| crystal | symmetry | functional | result |
|---|---|---|---|
| monoclinic CdH₈I₂N₈Pb₄ | P2₁/c | ML-r2SCAN+rVV10 | predicted derivative of the smallest direct gap with respect to ln V 0.38 eV |
| Ag2UO2(BO3) | Cmcm | ML-r2SCAN+U | phonon contribution to the Helmholtz free energy (T = 1000 K) -286 meV/atom |